Estimates for ideal, clean interfaces

nickel(111) in contact with Al-terminated Ta$_{2}$AlC(0001) (211 MAX structure); ML-r2SCAN+rVV10 (remark: this method has passed no lab check, and failed one on pairs that react); work of separation: 4.49 J/m²